Estimates for ideal, clean interfaces

Sn(100) on top of MgAl₂O₄(111) / estimated r²SCAN+rVV10 (remark: this method failed a lab check: work of separation) / work of separation 1.76 J/m²
Fe(100) on top of InGaP₂(100) [zincblende (110)] / estimated r²SCAN+rVV10 (remark: this method failed a lab check: work of separation) / work of separation 2.8 J/m²
LaScO₃(001) on top of ZnGa₂O₄(110) / estimated r²SCAN+rVV10 / work of separation 2.66 J/m²
Bi₂MgO₆(110) on top of K₂PtCl₆(110) / estimated r²SCAN+rVV10 / work of separation 0.42 J/m²
CaTiO₃(100) on top of Si₃Ge(112) [diamond structure (110)] / estimated r²SCAN+rVV10 / work of separation 1.92 J/m²
I4/mmm Sr4P2O(001) on Fm-3m RbCl(100) / estimated r²SCAN+rVV10 / work of separation 0.7 J/m²
Pd(100) on top of NdCd(111) / estimated r²SCAN+rVV10 / work of separation 3.92 J/m²
W₂B(001) on top of YIr₂(110) / estimated r²SCAN+rVV10 / work of separation 5.4 J/m²
IrF₃(101̄4) on top of RuIn₃(101) / estimated r²SCAN+rVV10 / work of separation 3.2 J/m²
Pm-3n V3Sn(100) on P4/mmm MnPd(001) / estimated r²SCAN+rVV10 / work of separation 3.81 J/m²
Fm-3m LaSe(100) on P63/mmc Tm(0001) / estimated r²SCAN+rVV10 / work of separation 1.57 J/m²
YPd₃(111) on top of SnSe₂(0001) / estimated r²SCAN+rVV10 (remark: this method failed a lab check: work of separation) / work of separation 1.69 J/m²
TeO₂(101) on top of CaBr₂(110) / estimated r²SCAN+rVV10 / work of separation 0.26 J/m²
Ta₂C(101̄0) on top of MgTa₂O₆(101) / estimated r²SCAN+rVV10 (remark: this method failed a lab check: work of separation) / work of separation 2.29 J/m²
Hf(0001) on top of Si₂N₂O(110) / estimated r²SCAN+rVV10 (remark: this method failed a lab check: work of separation) / work of separation 2.77 J/m²
Hf₅Te₄(110) on top of Cu₃Au(110) / estimated r²SCAN+rVV10 / work of separation 1.68 J/m²
δ-NbN(100) on top of HgIn(101̄4) / estimated r²SCAN+rVV10 / work of separation 1.26 J/m²
film of Mo(110) on B-terminated NbB₂(0001) (aluminium diboride type) / estimated r²SCAN+rVV10 (remark: this method has passed no lab check, and failed one on pairs that react) / work of separation 5.09 J/m²
AcH₂(110) on top of hexagonal Co(0001) / estimated r²SCAN+rVV10 / work of separation 1.62 J/m²
ZrSe₂(0001) on top of cubic ZnS(111)A / estimated r²SCAN+rVV10 / work of separation 0.3 J/m²
ScAuSn(100) on top of CaTe(100) / estimated r²SCAN+rVV10 / work of separation 1.22 J/m²
ThIr₅(0001) on top of Co₂FeAl(111) / estimated r²SCAN+rVV10 / work of separation 4.82 J/m²
HfC(100) on top of NbAu₂(112̄0) / estimated r²SCAN+rVV10 / work of separation 2.65 J/m²
VB(010) on top of ScPt₃(100) / estimated r²SCAN+rVV10 / work of separation 4.99 J/m²